compound	symmetry	case	functional	remark	formation energy E_f of the defect with charge +1 for a Fermi level at the top of the valence band [eV]
RbBa2AlTe4	#62	H_i, in the growth regime where the defect forms most readily	ML-r2SCAN+rVV10 with HSE06 band edges	further charges may be stable	0.54
RaTcO3	P63/mmc	interstitial Tc, in the growth that favours it most	ML-r2SCAN with HSE06 band edges	further charges may be stable	3.24
SrYO(BO3)	#62	Zr_Y, in the growth regime where the defect forms most readily	ML-r2SCAN with HSE06 band edges	further charges may be stable	-3.54
ScVO4	#88	Mg_Sc, in the growth regime where the defect forms most readily	ML-r2SCAN with HSE06 band edges	further charges may be stable	1.62
KZnNO4	#33	F_O, in the growth regime where the defect forms most readily	ML-r2SCAN with HSE06 band edges	further charges may be stable	-0.56
Ba3Cd11Te12S2	R3	interstitial Te, in the growth that favours it most	ML-r2SCAN with HSE06 band edges	further charges may be stable	0.82
Sr2ZnBiP	#11	O_Bi, in the growth regime where the defect forms most readily	ML-r2SCAN+rVV10 with HSE06 band edges	further charges may be stable	2.80
RbAg2P3O9	#2	Ag_i, in the growth regime where the defect forms most readily	ML-r2SCAN with HSE06 band edges	further charges may be stable	-1.09
Y2OS2	#14	F_S, in the growth regime where the defect forms most readily	ML-r2SCAN with HSE06 band edges	further charges may be stable	-1.74
Ca2Ge	#62	Li_i, in the growth regime where the defect forms most readily	ML-r2SCAN with HSE06 band edges	further charges may be stable	0.44
Cu2SiS3	#36	H_i, in the growth regime where the defect forms most readily	ML-r2SCAN with HSE06 band edges	further charges may be stable	1.11
GaTaO4	#152	Ga_Ta, in the growth regime where the defect forms most readily	ML-r2SCAN with HSE06 band edges	further charges may be stable	2.16